Predictions of a model fitted to DFT for materials that may not exist:

CrTiPtSi (space group F-43m)
functional: ML-r²SCAN
mean sound speed: 3.5 km/s

Ca3TeSe2 (space group P-3m1)
functional: ML-r²SCAN+rVV10
mean sound speed: 3.2 km/s

CaTe2SnS4 (space group I222)
functional: ML-r²SCAN
mean sound speed: 1.7 km/s

CaPt3Al5 (space group Cmcm)
functional: ML-r²SCAN
mean sound speed: 2.6 km/s

Li4UO2(PO4)2 (space group P42/nmc)
functional: ML-r²SCAN
mean sound speed: 3.3 km/s

Y2Pt2Ag (space group P4/mbm)
functional: ML-r²SCAN
mean sound speed: 2.0 km/s

Cr6NbRu5 (space group Immm)
functional: ML-r²SCAN
mean sound speed: 3.6 km/s

Tm2Ru (space group Amm2)
functional: ML-r²SCAN
mean sound speed: 2.0 km/s

Hf4Ga2CB (space group P-3m1)
functional: ML-r²SCAN
mean sound speed: 3.3 km/s

Zr4BiAs2 (space group Cmcm)
functional: ML-r²SCAN
mean sound speed: 2.7 km/s

Na3PbSe4 (space group P-4m2)
functional: ML-r²SCAN+rVV10
mean sound speed: 1.6 km/s

Sc4As3Se (space group P63/mmc)
functional: ML-r²SCAN
mean sound speed: 3.9 km/s

RaGeTeO6 (space group P3m1)
functional: ML-r²SCAN
mean sound speed: 3.1 km/s

Pd5AuP (space group P4/mmm)
functional: ML-r²SCAN
mean sound speed: 2.3 km/s

PdPtS4 (space group P3m1)
functional: ML-r²SCAN+rVV10
mean sound speed: 2.5 km/s

LaIrC2 (space group P41)
functional: ML-r²SCAN
mean sound speed: 2.9 km/s

Sc3Ir7B2 (space group R32)
functional: ML-r²SCAN
mean sound speed: 2.8 km/s

Sr3MgSn3 (space group C2/m)
functional: ML-r²SCAN
mean sound speed: 2.6 km/s

Mo6SnAl (space group Pm-3)
functional: ML-r²SCAN
mean sound speed: 4.0 km/s

ZrPdCuAl (space group P-6m2)
functional: ML-r²SCAN
mean sound speed: 3.2 km/s

BaVTeO6 (space group P-31c)
functional: ML-r²SCAN
mean sound speed: 3.1 km/s

ScFe2Sb3 (space group R3m)
functional: ML-r²SCAN
mean sound speed: 2.4 km/s

La2ZnFe3 (space group R-3m)
functional: ML-r²SCAN
mean sound speed: 2.0 km/s

scheelite HoAsO4
functional: ML-r²SCAN
mean sound speed: 3.7 km/s